Machine-learning estimates, not calculations

{"compound": "CaF2(110) covered by CoGa(110)", "method": "ML-estimated r²SCAN+rVV10", "remark": "this method failed a lab check: work of separation", "ideal work of separation [J m⁻²]": 0.61}
{"compound": "ScPt3(111) covered by NbGe2(0001)", "method": "ML-estimated r²SCAN+rVV10", "ideal work of separation [J m⁻²]": 3.79}
{"compound": "CdTe(110) covered by GaP(110)", "method": "ML-estimated r²SCAN+rVV10", "ideal work of separation [J m⁻²]": 0.59}
{"compound": "Ce(001) coating on C-terminated WC(0001)", "method": "ML-estimated r²SCAN+rVV10", "remark": "this method has passed no lab check, and failed one on pairs that react", "ideal work of separation [J m⁻²]": 6.13}
{"compound": "Ca(111) coating on NbN(001)", "method": "ML-estimated r²SCAN+rVV10", "remark": "this method has passed no lab check, and failed one on pairs that react", "ideal work of separation [J m⁻²]": 1.42}
{"compound": "P63/mmc Mo2GaC(10-12) on Cmcm YSi(111)", "method": "ML-estimated r²SCAN+rVV10", "ideal work of separation [J m⁻²]": 2.47}
{"compound": "SnF3(111) covered by WS2(0001)", "method": "ML-estimated r²SCAN+rVV10", "ideal work of separation [J m⁻²]": 0.14}
{"compound": "HfSe3(001) covered by MgPd(110)", "method": "ML-estimated r²SCAN+rVV10", "remark": "this method failed a lab check: work of separation", "ideal work of separation [J m⁻²]": 1.14}
{"compound": "Zn2V2O7(021) covered by MoP(0001)", "method": "ML-estimated r²SCAN+rVV10", "remark": "this method failed a lab check: work of separation", "ideal work of separation [J m⁻²]": 2.51}
{"compound": "Fm-3m CeO2(110) on Fm-3m Rb2O(110)", "method": "ML-estimated r²SCAN+rVV10", "ideal work of separation [J m⁻²]": 1.11}
{"compound": "Mo2GaC(0001) covered by PrB6(111)", "method": "ML-estimated r²SCAN+rVV10", "ideal work of separation [J m⁻²]": 4.01}
{"compound": "CuGaO2(01-12) covered by YPt3(110)", "method": "ML-estimated r²SCAN+rVV10", "remark": "this method failed a lab check: work of separation", "ideal work of separation [J m⁻²]": 1.73}
{"compound": "Fd-3m LaNi2(111) on R-3m RbLaSe2(0001)", "method": "ML-estimated r²SCAN+rVV10", "remark": "this method failed a lab check: work of separation", "ideal work of separation [J m⁻²]": 0.46}
{"compound": "VRh3(110) covered by Mo5Ge3(101)", "method": "ML-estimated r²SCAN+rVV10", "ideal work of separation [J m⁻²]": 4.24}
{"compound": "rhombohedral BaTiO3(11-20) covered by ScF3(110)", "method": "ML-estimated r²SCAN+rVV10", "ideal work of separation [J m⁻²]": 2.27}
{"compound": "LaZn(111) covered by Ta2N(0001)", "method": "ML-estimated r²SCAN+rVV10", "ideal work of separation [J m⁻²]": 3.15}
{"compound": "K3P(10-10) covered by Co3O4(111)", "method": "ML-estimated r²SCAN+rVV10", "ideal work of separation [J m⁻²]": 1.83}
{"compound": "As2Te3(001) covered by ScGe(001)", "method": "ML-estimated r²SCAN+rVV10", "remark": "this method failed a lab check: work of separation", "ideal work of separation [J m⁻²]": 1.1}
{"compound": "MgAl2O4(110) covered by Pt(100)", "method": "ML-estimated r²SCAN+rVV10", "remark": "this method failed a lab check: work of separation", "ideal work of separation [J m⁻²]": 1.4}
{"compound": "HfN(100) covered by WSi2(110)", "method": "ML-estimated r²SCAN+rVV10", "ideal work of separation [J m⁻²]": 2.79}
{"compound": "I4/mmm TaNi2(110) on F-43m AlP(110)", "method": "ML-estimated r²SCAN+rVV10", "remark": "this method failed a lab check: work of separation", "ideal work of separation [J m⁻²]": 2.57}
{"compound": "CuSe2(101) covered by BaAg2(112)", "method": "ML-estimated r²SCAN+rVV10", "ideal work of separation [J m⁻²]": 1.66}
{"compound": "RuAl(100) covered by ScGe2(010)", "method": "ML-estimated r²SCAN+rVV10", "ideal work of separation [J m⁻²]": 5.07}
{"compound": "Ru(0001) coating on V-terminated V3Si(111)", "method": "ML-estimated r²SCAN+rVV10", "remark": "this method has passed no lab check, and failed one on pairs that react", "ideal work of separation [J m⁻²]": 5.18}
{"compound": "CsCuO(110) covered by Ba3P4(010)", "method": "ML-estimated r²SCAN+rVV10", "ideal work of separation [J m⁻²]": 0.5}
{"compound": "Nb2Se3(10-1) covered by LaCd(100)", "method": "ML-estimated r²SCAN+rVV10", "ideal work of separation [J m⁻²]": 1.88}
{"compound": "Gd3NbO7(100) covered by YAlO3(100)", "method": "ML-estimated r²SCAN+rVV10", "ideal work of separation [J m⁻²]": 2.02}
{"compound": "Ta5N6(0001) covered by TmTl(100)", "method": "ML-estimated r²SCAN+rVV10", "ideal work of separation [J m⁻²]": 2.86}
{"compound": "Ni(001) coating on Ta-terminated Ta2N(0001)", "method": "ML-estimated r²SCAN+rVV10", "remark": "this method has passed no lab check, and failed one on pairs that react", "ideal work of separation [J m⁻²]": 5.65}
{"compound": "GdGaO3(001) covered by FeB(001)", "method": "ML-estimated r²SCAN+rVV10", "remark": "this method failed a lab check: work of separation", "ideal work of separation [J m⁻²]": 2.29}
{"compound": "Cr5B3(001) covered by NbAs(001)", "method": "ML-estimated r²SCAN+rVV10", "ideal work of separation [J m⁻²]": 5.34}
{"compound": "Al(001) on Ta2C(0001) (anti-CdI2 structure)", "method": "ML-estimated r²SCAN+rVV10", "remark": "this method has passed no lab check, and failed one on pairs that react", "ideal work of separation [J m⁻²]": 4.41}